Formula, Space group, Functional, Unscreened Drude plasma energy [eV]
Zr₆O₄Zn, Cmcm, ML-DFT-r2SCAN, 2.68
LaRhZn2Ga, Imm2, ML-DFT-r2SCAN, 4.67
CuZnAl, I4mm, ML-DFT-r2SCAN, 8.17
Zn5Fe3, Cmmm, ML-DFT-r2SCAN, 6.30
Rh3AgSn2, P4/mmm, ML-DFT-r2SCAN, 4.29
Ti₈In₄Ir₃Rh₁₅, C2/c, ML-DFT-r2SCAN, 2.46
TbMn₅Sn₂Ge₂, I4/mmm, ML-DFT-r2SCAN, 2.31
La2Y2Mg2Cu3Ge8Ir3, P-4m2, ML-DFT-r2SCAN, 3.54
LaZrSbO, P4/nmm, ML-DFT-r2SCAN, 2.99
Cu₉Ag₃Pd₁₀, P2₁2₁2₁, ML-DFT-r2SCAN, 5.30
Mg6GaPd2, P-3m1, ML-DFT-r2SCAN, 6.02
PdRh₄Pt₃, I4/mmm, ML-DFT-r2SCAN, 7.14
Sr₃HfZr₄Al₃Zn₂, R3̄m, ML-DFT-r2SCAN, 2.17
BaPd₅Ag₂, Immm, ML-DFT-r2SCAN, 3.60
La₂Sn₂HgPd, C2/m, ML-DFT-r2SCAN, 1.82
Mg₃PdZn₂, P4/mmm, ML-DFT-r2SCAN, 7.18
LaGa2In7, I4/mmm, ML-DFT-r2SCAN, 5.75
Ba₃Co₃Hf₈, Immm, ML-DFT-r2SCAN, 2.25
La₂MgAg₄Zn₃, P4̄m2, ML-DFT-r2SCAN, 4.72
Sc₆GeN₂S₃, C2/m, ML-r2SCAN+rVV10, 3.62
Y5AlCu4, P4/mmm, ML-DFT-r2SCAN, 3.95
Ta₈Ag₆Al, R3̄, ML-DFT-r2SCAN, 3.02
La₂Zn₃Au₂, C2/m, ML-DFT-r2SCAN, 3.88
TaRh₃Ge₃, Ia3̄d, ML-DFT-r2SCAN, 2.70
Y4CoTe, Immm, ML-r2SCAN+rVV10, 1.71
Y₇Ag₃Au₃, P3, ML-DFT-r2SCAN, 1.91
Na₁₀Li₅La₂Cu₂, Pma2, ML-DFT-r2SCAN, 2.36
Sc₃Rh₄In, R3̄m, ML-DFT-r2SCAN, 2.54
YCuGe3Pd, Fmmm, ML-DFT-r2SCAN, 4.05
HoZrCo4, F-43m, ML-DFT-r2SCAN, 3.23
BaMg₂Al₉, R3̄m, ML-DFT-r2SCAN, 5.70
Ta₂LaMg₉, R3̄m, ML-DFT-r2SCAN, 2.75